Machine-learning estimates (not simulated directly).

When LaMo6Te8 (R-3) is calculated with ML-r²SCAN, the mean interband ε2 from 800 to 2500 nm is 6.6.
When BaSr2Ag (P4/mmm) is calculated with ML-r²SCAN, the mean interband ε2 from 800 to 2500 nm is 24.8.
When La3Zn8In (R3m) is calculated with ML-r²SCAN, the mean interband ε2 from 800 to 2500 nm is 69.6.
When Zr2IrZn (Amm2) is calculated with ML-r²SCAN, the mean interband ε2 from 800 to 2500 nm is 46.2.
We ran ML-r²SCAN on LaSc4S6 (Cmcm) and found that its mean interband ε2 from 800 to 2500 nm is 13.9.
When TiIn3Pt3 (Cc) is calculated with ML-r²SCAN, the mean interband ε2 from 800 to 2500 nm is 40.1.
We ran ML-r²SCAN on MnRhZnHf (F-43m) and found that its mean interband ε2 from 800 to 2500 nm is 30.8.
We ran ML-r2SCAN+rVV10 on Y6SbS3Ni2 (C2/m) and found that its mean interband ε2 from 800 to 2500 nm is 21.9.
We ran ML-r²SCAN on Ta5Ga2Pt (I4/mcm) and found that its mean interband ε2 from 800 to 2500 nm is 42.7.
We ran ML-r²SCAN on Ca3Ga24Fe4Co8 (P212121) and found that its mean interband ε2 from 800 to 2500 nm is 33.7.
We ran ML-r²SCAN on Ca2InGe (Amm2) and found that its mean interband ε2 from 800 to 2500 nm is 8.1.
When Mg2Ir3Al9 (Cmcm) is calculated with ML-r²SCAN, the mean interband ε2 from 800 to 2500 nm is 34.2.
We ran ML-r²SCAN on Ta2Nb5Cr2Ge3B9 (P-42m) and found that its mean interband ε2 from 800 to 2500 nm is 44.1.
We ran ML-r²SCAN on MnFeRhGe (Pmn21) and found that its mean interband ε2 from 800 to 2500 nm is 34.7.
We ran ML-r²SCAN on La6Ir4Pd (I-42m) and found that its mean interband ε2 from 800 to 2500 nm is 31.4.
When ErSrCuGa (F-43m) is calculated with ML-r²SCAN, the mean interband ε2 from 800 to 2500 nm is 23.3.
When Ba2Rh3PdGa4 (P-4m2) is calculated with ML-r²SCAN, the mean interband ε2 from 800 to 2500 nm is 39.9.
When La2Sc3Mo5 (C2/c) is calculated with ML-r²SCAN, the mean interband ε2 from 800 to 2500 nm is 49.9.
When ZrCu2Co3 (P-3m1) is calculated with ML-r²SCAN, the mean interband ε2 from 800 to 2500 nm is 48.6.
We ran ML-r²SCAN on Nb3Cr2In (Pmma) and found that its mean interband ε2 from 800 to 2500 nm is 46.0.
When Rh2NiAl (P4/mmm) is calculated with ML-r²SCAN, the mean interband ε2 from 800 to 2500 nm is 41.9.
We ran ML-r²SCAN on Sr4Pd5ZnAs6 (Immm) and found that its mean interband ε2 from 800 to 2500 nm is 19.1.
When SrY4In5 (P4/mmm) is calculated with ML-r²SCAN, the mean interband ε2 from 800 to 2500 nm is 32.3.
When PdTi2S4 (Cm) is calculated with ML-r²SCAN, the mean interband ε2 from 800 to 2500 nm is 20.0.